SrLaFeS4 is associated with an ML-estimated zero-frequency dielectric constant of 18.0.